Estimates, from a fitted model

# ML-estimated bulk modulus [GPa]; ML-estimated formation energy [eV atom⁻¹]; ML-estimated fusion temperature [kelvins]
Mo₃S₃Te is 56 -0.65 1351
CsRb3H4 is 10.2 -0.27 723
Cl₃FeO₉ (P6₃) is 23.6 -0.32 451
Mn0.92Fe0.08 is 120 -0.05 1455
HgPd₂ is 143 -0.20 1274
BaFe2WO7 is 108 -2.26 1626
O₃SmZr is 158 -3.76 2754
Br₇Nd₂S₂Ta is 24.6 -1.79 912